| Compound | Space group | Theory | Remark | Result |
|---|---|---|---|---|
| EuAu5 | #191 | ML-DFT (r2SCAN) | - | estimated energy band gap 0.00 eV |
| La2Fe2O7(311) | #227 | ML-DFT (r2SCAN) | - | WF 4.83 eV |
| non-crystalline TeO2–ZnO (69 mol% TeO2, 31 mol% ZnO) | - | ML-r²SCAN with HSE06's shift | a learned potential made the glass; this method failed a lab check | estimated optical gap E_opt from Tauc extrapolation 3.71 eV |
| AgCd2ScS4(110) | #31 | ML-r²SCAN+rVV10 | - | E_vac − E_VBM 6.33 eV |
| Na2Mg3I8 | #166 | ML-hybrid DFT (HSE06) | - | static dielectric constant 7.7 |
| HgCaTe2 | #31 | ML-GW (G₀W₀@r²SCAN) | - | estimated energy band gap 1.50 eV |
| BaCa2Al2Zn3Cu4 | #25 | ML-DFT (r2SCAN) | - | shear modulus G 24.0 GPa |
| Li2LaYCd2Sb2As2 | P-3m1 | ML-DFT (PBEsol) | - | bulk modulus B 56 GPa |